# A fitted model's guesses for known or invented materials (not simulated directly)

When Sn₃AlLa (space group I4mm, No. 107) is calculated with ML-r2SCAN meta-GGA, the estimated band gap is 0.0 eV.
We ran ML-r2SCAN meta-GGA on CdSr₂O₃ (space group Immm, No. 71) and found that its shear modulus is 53 GPa.
We ran an ML model of the study of a defect (r2SCAN+rVV10, against HSE06's band edges, with one trapped carrier's self-interaction removed) on Te on I's site in CsKCd3Hg3I14 (space group P3m1) (remark: further charges may be stable) and found that its defect's formation energy in mid-gap, under the growth that favours it is 1.0 eV.
We ran an ML model of a learned potential on amorphous Se-Ge-S-Ga (18 at.% Ge, 8 at.% S and 4 at.% Ga, balance Se) and found that its density is 3.9 g/cm³.
We ran ML-r2SCAN+rVV10 with HSE06 band edges on a substitutional Fe impurity at the Cd site (FeCd) in SnCdRb₂S₄ (space group C2/c, No. 15) (remark: further charges may be stable) and found that its transition level above valence band (+1/0) is 1.2 eV.
When the TlBiS₂(0001)/Ba₂MgWO₆(110) interface is calculated with ML-r2SCAN+rVV10 with HSE06 band edges, the valence offset (film less substrate) is 2.9 eV.
When a NiSi₃ gate electrode on a-SiO₂ is calculated with ML-r2SCAN meta-GGA (remark: a learned potential made the glass; this method failed a lab check), the effective work function is 4.3 eV.
When the (10-17) surface of Ti7Al2C5 (space group R-3m) is calculated with ML-r2SCAN meta-GGA, the work function is 3.9 eV.
We ran ML-r2SCAN meta-GGA on the (010) surface of Ga5N3 (space group Cmcm) and found that its adsorption energy of S by r2SCAN is -0.9 eV.
When Al0.625Ga0.375As0.875Sb0.125/In0.25Al0.75As0.875P0.125 on In0.75Al0.25Sb(001) is calculated with ML-HSE06 with spin–orbit coupling (remark: this method failed a lab check), the electron barrier from the first layer into the second is 0.1 eV.
When a Pd₂BaSe₃(201) slab (space group P4₁2₁2, No. 92) is calculated with ML-RPBE, the adsorption energy of OH by RPBE is 0.2 eV.
We ran ML-r2SCAN+rVV10 with HSE06 band edges on the CaMg₂As₂(0001)/hexagonal CdS(11-20) interface and found that its valence offset (film less substrate) is 1.2 eV.
We ran ML-r2SCAN meta-GGA on PdCaO₆ (space group P4/mmm, No. 123) and found that its shear modulus is 24 GPa.
When Ir₂BeO₄ (space group Fd-3m, No. 227) (temperature: 300) is calculated with ML-r2SCAN meta-GGA, the mean lattice thermal conductivity with one isotope of each element at 300 K by the Boltzmann equation in r2SCAN is 44 W/(m K).
When the ZrNi₂Ga/CdSe(10-10) interface is calculated with ML-r2SCAN with HSE06 band edges (remark: this method failed a lab check), the electron barrier is -0.2 eV.
We ran ML-r2SCAN meta-GGA on IrNi₂Ca₂ (space group C2/c, No. 15) and found that its plasma frequency is 2.7 eV.
We ran ML-r2SCAN meta-GGA on Ta₄Ag₂O₁₁ (space group C2/m, No. 12) (remark: without LO-TO splitting) and found that its highest zone-center phonon is 937 cm-1.
When Zn₃CaNa₃KO₆ (space group C2/c, No. 15) is calculated with ML-r2SCAN meta-GGA, the mean linear thermal expansion at 300 K is 16 ppm/K.
We ran ML-r2SCAN+rVV10 with HSE06 band edges on the RbTmO₂(0001)/InGaAs₂(100) [zincblende (110)] interface (remark: 4f levels left out) and found that its valence offset (film less substrate) is 0.1 eV.
When a FeZr gate electrode on a-ZrO₂ is calculated with ML-r2SCAN meta-GGA (remark: a learned potential made the glass; this method failed a lab check), the effective work function is 3.7 eV.
When a Mo₁₂Fe₇(01-1) slab (space group P-1, No. 2) is calculated with ML-r2SCAN meta-GGA, the surface energy is 2.9 J/m2.
We ran an ML model of a learned potential on amorphous As-Se-Si (35 at.% Se and 22 at.% Si, balance As) and found that its density is 3.7 g/cm³.
We ran an ML model of a dielectric-dependent hybrid with spin–orbit coupling on the SrSnO₃–BiSc₀.₇₅In₀.₂₅O₃ heterointerface grown on NdGaO₃(001) (remark: this method failed a lab check) and found that its electron barrier from the first layer into the second is 0.4 eV.
We ran ML-r2SCAN meta-GGA on InY₂La₅ (space group Fmm2, No. 42) and found that its estimated band gap is 0.0 eV.
When Ta(110) bonded to LiTaO₃(11−20) (lithium niobate structure) is calculated with ML-r2SCAN+rVV10 with HSE06 band edges, the electron barrier is 1.1 eV.
We ran ML-r2SCAN+rVV10 with HSE06 band edges on the CsF(110)/TlBiTe₂(0001) interface and found that its valence offset (film less substrate) is -3.7 eV.
When Rh₃CaBAs (space group Cmcm, No. 63) is calculated with ML-r2SCAN meta-GGA, the formation energy is -0.7 eV/atom.
When Si0.90625Ge0.09375/In0.5Al0.375Ga0.125P on Ge(110) is calculated with ML-HSE06 with spin–orbit coupling (remark: this method failed a lab check), the electron barrier from the first layer into the second is 0.5 eV.
When amorphous Al49Se39Sc12 oxide is calculated with ML-HSE06 hybrid DFT (remark: a learned potential made the glass), the estimated gap with tail states is 4.8 eV.
We ran ML-r2SCAN meta-GGA on a neutral missing Ta atom (VTa) in NiTaGe (space group Pnma, No. 62) (in the tantalum-rich limit) and found that its formation energy is 1.6 eV.
We ran ML-r2SCAN+rVV10 on CuPd(110) on LiNbO3(11−20) (lithium niobate structure) (remark: this method failed a lab check) and found that its work of separation is 1.1 J/m².
We ran ML-r2SCAN meta-GGA on Bi and Sm on each other's sites in SmBi (space group Fm-3m) (charge: 0) and found that its energy to exchange two nearby atoms is 7.5 eV.